Machine-learning estimates, not calculations

- hexagonal Lu(101̄1) deposited on tetragonal YPO₄(100): estimated r2SCAN+rVV10 (remark: this method failed a lab check: work of separation) work of separation 1.59 J/m²
- Pm-3m Ni3Ge(100) on F-43m BAs(100): estimated r2SCAN+rVV10 (remark: this method failed a lab check: work of separation) work of separation 4.12 J/m²
- cubic Pd(111) deposited on cubic ZnSe(111)A: estimated r2SCAN+rVV10 (remark: this method failed a lab check: work of separation) work of separation 1.4 J/m²
- tetragonal ZnGeAs₂(110) deposited on cubic Mg₂Sn(110): estimated r2SCAN+rVV10 work of separation 1.11 J/m²
- rhombohedral MnTiO₃(011̄2) deposited on tetragonal MgGeP₂(100): estimated r2SCAN+rVV10 work of separation 1.03 J/m²
- Cmcm Zr3AlN(021) on P4/mbm V3B2(100): estimated r2SCAN+rVV10 work of separation 4.23 J/m²
- P63/mmc WB2(0001) on Pm-3m BaNbO3(100): estimated r2SCAN+rVV10 work of separation 2.94 J/m²
- R-3m Sb(0001) on P4/nmm ZrS(001): estimated r2SCAN+rVV10 work of separation 0.48 J/m²